Values estimated by a neural network for possibly hypothetical materials:

glassy Ta40Te39As21 by ML-r²SCAN with HSE06's shift (remark: a learned potential made the glass; this method failed a lab check) → predicted Tauc gap 1.67 eV
glassy 32.3Ga2O3–46.2TiO2–21.5Ta2O5 (mol%) by ML-r²SCAN with HSE06's shift (remark: a learned potential made the glass; this method failed a lab check) → predicted Tauc gap 4.41 eV
glassy In22Te78 by ML-r²SCAN with HSE06's shift (remark: a learned potential made the glass; this method failed a lab check) → predicted Tauc gap 0.74 eV
glassy 35.1Lu2O3–64.9HfO2 (mol%) by ML-r²SCAN with HSE06's shift (remark: a learned potential made the glass; this method failed a lab check) → predicted Tauc gap 5.44 eV
glassy Si0.67Al0.18La0.15O1.475N0.24 by ML-r²SCAN with HSE06's shift (remark: a learned potential made the glass; this method failed a lab check) → predicted Tauc gap 5.77 eV
glassy 83.5SiO2–13.4GeO2–3.1Na2O (mol%) by ML-r²SCAN with HSE06's shift (remark: a learned potential made the glass; this method failed a lab check) → predicted Tauc gap 6.18 eV
glassy 83.7HfO2–9.9Ta2O5–6.4La2O3 (mol%) by ML-r²SCAN with HSE06's shift (remark: a learned potential made the glass; this method failed a lab check) → predicted Tauc gap 5.11 eV
amorphous Si54B29P17 oxide by ML-r²SCAN with HSE06's shift (remark: a learned potential made the glass; this method failed a lab check) → predicted Tauc gap 7.94 eV
amorphous B59Si22Mg19 oxide by ML-r²SCAN with HSE06's shift (remark: a learned potential made the glass; this method failed a lab check) → predicted Tauc gap 7.20 eV
amorphous Ni80Si20 oxide by ML-r²SCAN with HSE06's shift (remark: a learned potential made the glass; this method failed a lab check) → predicted Tauc gap 4.27 eV
glassy As11Ge9Se80 by ML-r²SCAN with HSE06's shift (remark: a learned potential made the glass; this method failed a lab check) → predicted Tauc gap 1.62 eV
glassy 72.6TeO2–27.4B2O3 (mol%) by ML-r²SCAN with HSE06's shift (remark: a learned potential made the glass; this method failed a lab check) → predicted Tauc gap 3.74 eV
glassy 52.7La2O3–47.3TiO2 (mol%) by ML-r²SCAN with HSE06's shift (remark: a learned potential made the glass; this method failed a lab check) → predicted Tauc gap 4.70 eV
amorphous Sn6Se59S35 by ML-r²SCAN with HSE06's shift (remark: a learned potential made the glass; this method failed a lab check) → predicted Tauc gap 1.61 eV
glassy 60SnO2–17ZnO–12WO3–11HfO2 (mol%) by ML-r²SCAN with HSE06's shift (remark: a learned potential made the glass; this method failed a lab check) → predicted Tauc gap 3.24 eV
glassy Ba0.7Pb0.3O0.469N0.354 by ML-r²SCAN with HSE06's shift (remark: a learned potential made the glass; this method failed a lab check) → predicted Tauc gap 2.24 eV
Ta0.92W0.08O1.66N0.58 glass by ML-r²SCAN with HSE06's shift (remark: a learned potential made the glass; this method failed a lab check) → predicted Tauc gap 3.49 eV
glassy As35Ga36S29 by ML-r²SCAN with HSE06's shift (remark: a learned potential made the glass; this method failed a lab check) → predicted Tauc gap 1.44 eV
glassy 85HfO2-10SiO2-5ZrO2 (mol%) by ML-r²SCAN with HSE06's shift (remark: a learned potential made the glass; this method failed a lab check) → predicted Tauc gap 5.51 eV
amorphous As26Sb50Ge24 by ML-r²SCAN with HSE06's shift (remark: a learned potential made the glass; this method failed a lab check) → predicted Tauc gap 0.27 eV
amorphous Ge19Ga17Se28Te36 by ML-r²SCAN with HSE06's shift (remark: a learned potential made the glass; this method failed a lab check) → predicted Tauc gap 0.86 eV
Mg0.62Si0.38O0.72N0.44 glass by ML-r²SCAN with HSE06's shift (remark: a learned potential made the glass; this method failed a lab check) → predicted Tauc gap 4.36 eV
glassy 75.4Na2O–14MgO–10.5SiO2 (mol%) by ML-r²SCAN with HSE06's shift (remark: a learned potential made the glass; this method failed a lab check) → predicted Tauc gap 3.17 eV
glassy Hf0.44Al0.39Zr0.17O0.722N0.722 by ML-r²SCAN with HSE06's shift (remark: a learned potential made the glass; this method failed a lab check) → predicted Tauc gap 3.43 eV